CaTl₄Pd₃O₉ [R3̄] was studied in ML-r2SCAN+rVV10, where its predicted bandgap energy equals 0.73 eV.
Mg₃NbMn₈ [P3m1] was studied in ML-r2SCAN, where its ħω_p equals 1.41 eV.
K2PbZrBr8 [I-4] was studied in ML-r2SCAN, where its effective hole mass equals 3.6 mₑ.
LaPd₄Ag [Cmmm] was studied in ML-r2SCAN, where its predicted bandgap energy equals 0.00 eV.
Within ML-r2SCAN+rVV10 with HSE06 band edges, the Ga(010)/1L MoS₂ junction (remark: this method failed a lab check) is found to have an n-type SBH of 0.53 eV.
Within ML-HSE06, a Li-on-Sr substitution in strontium dialuminate [C2/c] (remark: further charges may be stable) is found to have a transition level ε(-/0) measured from the VBM of 0.72 eV.
Within ML-r2SCAN with HSE06's shift, amorphous Se₀.₅₃Hf₀.₃₂S₀.₁₅ (remark: a learned potential made the glass; this method failed a lab check) is found to have a predicted Tauc-plot optical bandgap of 2.27 eV.
Within ML-r2SCAN+rVV10, BaTh₉Mg₃Ga₆Bi₅ [Cmcm] is found to have a bulk elastic modulus of 67 GPa.
A neutral Y vacancy in Te₂YZn [P4/mmm] (Y-rich chemical potentials) was studied in ML-r2SCAN, where its E_f equals 0.95 eV.
Within ML-r2SCAN+rVV10, ScO(NO₃) [I4] is found to have a predicted bandgap energy of 3.37 eV.
Within ML-r2SCAN, LiSn₄Se₈ [R3̄m] is found to have a bulk elastic modulus of 29.9 GPa.
Within ML-r2SCAN+rVV10 with HSE06 band edges, a tetragonal NbAs(103)/rock-salt MgO(100) Schottky contact, lattice match 2 (remark: this method failed a lab check) is found to have an n-type SBH of 4.50 eV.
Within ML-r2SCAN with HSE06 band edges, an Ir-on-O substitution in Rb₂Li₁₄Pb₃O₁₄ [Immm] (remark: further charges may be stable) is found to have a transition level ε(-/0) measured from the VBM of 2.65 eV.
Sr₂NAmO₆ [Fm3̄m] was studied in ML-r2SCAN, where its effective hole mass equals 2.21 mₑ.
Within ML-r2SCAN, the (113̄) facet of Sc₅Ge₂Pb₃ [C2/m] is found to have an electron work function of 4.08 eV.
Within ML-r2SCAN, amorphous Sb70Y23La7 oxide (remark: a learned potential made the glass) is found to have a predicted band gap (tail states included) of 2.86 eV.